Estimates for ideal, clean interfaces

surrogate r2SCAN+rVV10 gives the Ta(111)/Nd2O2S(0001) interface (remark: this method failed a lab check: work of separation) a work of separation (WoS) of 2.18 J/m2.

surrogate r2SCAN+rVV10 gives the Pa(101)/TiSe2(0001) interface a work of separation (WoS) of 2.97 J/m2.